Estimated by a model fitted to DFT

- wurtzite BeO, diffusion of oxygen-site selenium via oxygen vacancies, doubly positive: surrogate r²SCAN migration barrier 3.01 eV
- CaF2 (space group Fm-3m), Li on Ca's site next to a vacancy of F: ML-estimated HSE06 binding energy of the complex for Li$_{Ca}$′ + Vac$_{F}$′ ⇌ (Li$_{Ca}$–Vac$_{F}$)′′ (isolated defects minus complex) -0.67 eV
- ZnO, Fe$_{i}$ migration, triply positive: surrogate HSE06 migration barrier 0.95 eV
- MgO, Al$_{i}$ migration, singly negative: ML-r²SCAN migration barrier 1.36 eV
- GaN, diffusion of gallium-site iron via gallium vacancies, net charge -4: ML-estimated HSE06 migration barrier 2.06 eV
- monoclinic HfO$_2$ (space group P2$_1$/c, No. 14), copper–copper complex (Cu$_{i}$–Cu$_{i}$): ML-estimated HSE06 binding energy of the complex for neutral pair from neutral constituents (isolated defects minus complex) 1.31 eV
- zinc-blende BAs, Hf$_{i}$ migration, net charge 0: ML-HSE06 migration barrier 2.61 eV
- 2H-MoS$_2$ (space group P6$_3$/mmc, No. 194), germanium–lanthanum complex (Ge$_{Mo}$–La$_{Mo}$): surrogate HSE06 binding energy of the complex for Ge$_{Mo}$′ + La$_{Mo}$′ ⇌ (Ge$_{Mo}$–La$_{Mo}$)′′ (isolated defects minus complex) 0.12 eV
- cubic Y2O3 (space group Ia-3), Hf on Y's site next to Mg on Y's site: surrogate HSE06 binding energy of the complex for Hf$_{Y}^{×}$ + Mg$_{Y}$′ ⇌ (Hf$_{Y}$–Mg$_{Y}$)′ (isolated defects minus complex) 0.17 eV
- tetragonal SrTiO$_3$, nitrogen–rhenium complex (N$_{O}$–Re$_{Ti}$): ML-predicted HSE06 (remark: shallow levels aren't counted) transition level ε(6+/2+) measured from the VBM 1.35 eV
- sinoite (Si$_2$N$_2$O), arsenic–chlorine complex (As$_{N}$–Cl$_{O}$): ML-estimated HSE06 (remark: shallow levels aren't counted) transition level ε(2+/+) measured from the VBM 0.71 eV
- 4H-SiC (space group P63mc), Bi on C's site next to Si on C's site: ML-estimated HSE06 binding energy of the complex for Bi$_{C}^{••}$ + Si$_{C}^{•}$ ⇌ (Bi$_{C}$–Si$_{C}$)$^{•••}$ (isolated defects minus complex) 0.05 eV
- bixbyite In2O3 (space group Ia-3), Al on In's site next to Ni on In's site: ML-HSE06 (remark: shallow levels aren't counted) transition level ε(0/−) measured from the VBM 1.33 eV
- cubic ZnS, titanium–oxygen complex (Ti$_{Zn}$–O$_{i}$): ML-estimated HSE06 binding energy of the complex for Ti$_{Zn}^{×}$ + O$_{i}$′′ ⇌ (Ti$_{Zn}$–O$_{i}$)′′ (isolated defects minus complex) 0.5 eV
- HfSiO4 (space group I41/amd), Fe on Hf's site next to a vacancy of O: ML-estimated HSE06 binding energy of the complex for Fe$_{Hf}$′ + Vac$_{O}^{•}$ ⇌ (Fe$_{Hf}$–Vac$_{O}$)$^{×}$ (isolated defects minus complex) 1.76 eV
- CdTe, Se$_{i}$ migration, net charge 0: estimated r²SCAN migration barrier 0.64 eV
- anatase TiO2 (space group I41/amd), Be on Ti's site next to Mg on Ti's site: estimated HSE06 binding energy of the complex for Be$_{Ti}^{×}$ + Mg$_{Ti}^{×}$ ⇌ (Be$_{Ti}$–Mg$_{Ti}$)$^{×}$ (isolated defects minus complex) 1.1 eV
- LaAlO3 (space group R-3c), Fe migration by the interstitial mechanism, rhombohedral, charge 0: ML-r²SCAN migration barrier 1.25 eV
- monoclinic ordered Hf$_{0.5}$Zr$_{0.5}$O$_2$ (space group Pc, No. 7), fluorine–silicon complex (F$_{O}$–Si$_{Zr}$), an ordered alloy: estimated HSE06 binding energy of the complex for F$_{O}^{•}$ + Si$_{Zr}^{×}$ ⇌ (F$_{O}$–Si$_{Zr}$)$^{•}$ (isolated defects minus complex) 0.52 eV
- monoclinic ZrO$_2$, nitrogen–selenium complex (N$_{O}$–Se$_{O}$): ML-HSE06 (remark: shallow levels aren't counted) transition level ε(+/−) measured from the VBM 2.48 eV
- zircon-type ZrSiO$_4$, S$_{i}$ migration, doubly negative: ML-r²SCAN migration barrier 0.35 eV
- cubic Sc2O3 (space group Ia-3), Al on Sc's site next to B on Sc's site: ML-estimated HSE06 (remark: shallow levels aren't counted) transition level ε(2+/+) measured from the VBM 0.58 eV
- rutile SnO$_2$ (space group P4$_2$/mnm, No. 136), strontium–vacancy complex (Sr$_{Sn}$–Vac$_{Sn}$): estimated HSE06 binding energy of the complex for Sr$_{Sn}^{•}$ + Vac$_{Sn}^{×}$ ⇌ (Sr$_{Sn}$–Vac$_{Sn}$)$^{•}$ (isolated defects minus complex) 3.18 eV
- rock-salt TiC, diffusion of titanium-site sodium via titanium vacancies: ML-r²SCAN migration barrier 4.77 eV
- ZnSe, C$_{i}$ migration, doubly negative: estimated r²SCAN migration barrier 1.12 eV
- α-quartz SiO$_2$, beryllium–vacancy complex (Be$_{Si}$–Vac$_{O}$): ML-estimated HSE06 binding energy of the complex for Be$_{Si}$′′ + Vac$_{O}^{×}$ ⇌ (Be$_{Si}$–Vac$_{O}$)′′ (isolated defects minus complex) 0.26 eV
- zinc-blende Si$_{0.5}$Ge$_{0.5}$, phosphorus–sulfur complex (P$_{Si}$–S$_{Si}$), an ordered alloy: ML-estimated HSE06 binding energy of the complex for E$_F$ at the VBM (isolated defects minus complex) -0.55 eV
- theta-Al$_2$O$_3$, potassium–lithium complex (K$_{i}$–Li$_{i}$): estimated HSE06 (remark: shallow levels aren't counted) transition level ε(2+/0) measured from the VBM 5.5 eV
- ZnTe (space group F-43m), Sr on Zn's site next to interstitial Fe: surrogate HSE06 (remark: shallow levels aren't counted) transition level ε(2+/+) measured from the VBM 0.25 eV
- AlN, tin–zinc complex (Sn$_{Al}$–Zn$_{Al}$): surrogate HSE06 binding energy of the complex for Sn$_{Al}^{•}$ + Zn$_{Al}$′ ⇌ (Sn$_{Al}$–Zn$_{Al}$)$^{×}$ (isolated defects minus complex) 0.59 eV
- Si, arsenic–manganese complex (As$_{Si}$–Mn$_{Si}$): ML-estimated HSE06 (remark: shallow levels aren't counted) transition level ε(2+/+) measured down from the CBM 1.14 eV
- zinc-blende GaAs (space group F-43m), C on As's site next to Na on Ga's site: surrogate HSE06 (remark: shallow levels aren't counted) transition level ε(−/2−) measured from the VBM 0.44 eV